Surrogate-model predictions

estimated HSE06 run on 4H-SiC, cobalt atom occupying a silicon site paired with magnesium replacing a silicon atom (remark: shallow levels aren't counted) finished: ε(0/-1) referenced to the valence band edge = 0.76 eV
estimated HSE06 run on cubic BN, F substituting for N with a single Ag atom replacing B as its nearest neighbour (remark: shallow levels aren't counted) finished: +1/0 level relative to the VBM = 1.35 eV
ML-estimated HSE06 run on HfZrO4 in Pc, first-neighbour pair formed by the Be_i defect and a single K atom replacing Hf, an ordered alloy finished: fixed-charge binding energy for K_Hf(-3) + Be_i(+2) → K_Hf–Be_i(-1) = 1.57 eV
ML-estimated r2SCAN run on MgO, As(i), q = +1, rock-salt finished: migration barrier = 1.03 eV
ML-HSE06 run on θ-Al2O3, Re_Al substitutional defect directly beside Cl occupying one O site (remark: shallow levels aren't counted) finished: (-1/-2) level measured from the valence band maximum = 6.51 eV
ML-HSE06 run on c-In2O3, Fe substituting for In with Te at a site normally held by O as its nearest neighbour (remark: shallow levels aren't counted) finished: ε(+1/0) above the valence band maximum = 1.54 eV
ML-predicted r2SCAN run on SiO2, interstitial Ag [+2], α-quartz finished: diffusion barrier = 0.18 eV
surrogate r2SCAN run on LiTaO3, Br interstitial with charge +3, rhombohedral finished: activation energy for migration = 1.83 eV
ML-HSE06 run on β-Ga2O3, complex of F at an interstitial site and the Fe-on-Ga substitution at nearest-neighbour separation (remark: shallow levels aren't counted) finished: transition level above valence band (-1/-2) = 4.06 eV
surrogate HSE06 run on monoclinic HfO2 in P21/c, F on O's site next to Nb on Hf's site finished: reaction energy gain for F_O(+1) + Nb_Hf(+1) → F_O–Nb_Hf(+2) = -0.31 eV
ML-estimated HSE06 run on quartz-type GeO2, substitutional Be on the Ge sublattice paired with P replacing an O atom finished: fixed-charge binding energy (q = 0) = 3.57 eV
ML-predicted r2SCAN run on germanium, Ti substituting Ge and migrating via a Ge vacancy [-2] finished: rate-limiting migration barrier = 1.36 eV
surrogate HSE06 run on Si-I, complex of the Be interstitial and Ag on the Si sublattice at nearest-neighbour separation finished: association energy for Ag_Si(0) + Be_i(+1) → Ag_Si–Be_i(+1) = 1.45 eV
ML-HSE06 run on InGaZnO4 in P2/m, Al on the Ga site beside Ag at a Zn site, an ordered alloy finished: binding energy for E_F pinned at mid-gap = 0.06 eV
ML-predicted HSE06 run on zinc-blende InP in F-43m, Nb on In's site next to interstitial K (remark: shallow levels aren't counted) finished: energy of the +3/+2 transition above the valence band top = 0.43 eV
ML-estimated HSE06 run on wurtzite BeO, first-neighbour pair formed by the In_Be substitutional defect and a single P atom replacing Be finished: binding energy (positive if they attract) (between neutral defects) = 3.01 eV
ML-estimated HSE06 run on wurtzite GaN, O at a N site paired with a Fe interstitial finished: binding energy of the +1 complex = 0.14 eV
ML-predicted HSE06 run on 2H-WS2, Mn occupying one W site adjacent to the Hf-on-W substitution finished: binding energy evaluated at the conduction band's bottom = -0.47 eV
ML-r2SCAN run on TaC in Fm-3m, Sn migration by the vacancy mechanism, rock-salt, on C's site, paired with a vacancy of C finished: migration energy = 4.91 eV
ML-predicted HSE06 run on B4 ZnO, substitutional C on the O site directly beside a vacant Zn site (remark: shallow levels aren't counted) finished: position of the +5/+4 level above the VBM = 0.19 eV
surrogate HSE06 run on In0.5Ga0.5As, with In and Ga in alternate (001) planes (the real alloy is mostly random), Be at a site normally held by Ga directly beside Zn substituting for In finished: binding energy at E_F = the conduction band's bottom = -0.33 eV
ML-estimated r2SCAN run on Co in P63/mmc, vacancy-assisted Cd on Co sites (with V_Co), hcp finished: migration barrier = 0.96 eV
ML-HSE06 run on HfSiO4 in I41/amd, Sc-on-Si substitution with Na occupying one Si site as its nearest neighbour finished: fixed-charge binding energy for Na_Si(-1) + Sc_Si(-1) → Na_Si–Sc_Si(-2) = 0.18 eV
estimated r2SCAN run on CdTe, C in interstitial configuration in the +2 charge state, zinc-blende finished: diffusion barrier = 0.75 eV